These calculated values have been blurred a little, so none is exact

Crystal; Space group; Case; Functional; Remark; Result
WSe₂ (tungsten diselenide); P6₃/mmc, no. 194; Ca diffusing interstitially, bulk 2H, +2 charge state; approximate r2SCAN; r2SCAN's barrier changed by -0.26 eV from the smaller supercell to the larger, so it may not be converged in the cell's size; migration barrier (within the (0 0 1) plane) 1.36 eV
HfO₂ (hafnium oxide); Pca2₁, no. 29; diffusion of the In_{Hf}-V_{Hf} complex, polar orthorhombic, -5 charge state; approximate r2SCAN; "The guest and the vacancy have formal charges of one sign, so they may repel, and be kept together only by the definition; The r2SCAN search in 96 sites also met a path whose top is at only about 2.2 eV"; migration barrier (within the (0 1 0) plane) 3.2 eV
SnO (tin monoxide); P4/nmm, no. 129; W diffusing interstitially, tetragonal, +2 charge state, unpaired electrons: 2; approximate r2SCAN; "The search reached its limit of time before it had tried every likely hop, so a lower path is likelier than usual; r2SCAN's barrier changed by +0.36 eV from the smaller supercell to the larger, so it may not be converged in the cell's size; If the spin changes on the way, to 0 unpaired electrons, the barrier in r2SCAN could be as low as 2.15 eV; If the spin changes on the way, to 0 unpaired electrons, the barrier in HSE06 could be as low as 2.08 eV"; migration barrier (within the (0 0 1) plane) 1.97 eV
TiN (titanium nitride); -; He diffusing interstitially; approximate r2SCAN; -; migration barrier (in all three dimensions) 0.94 eV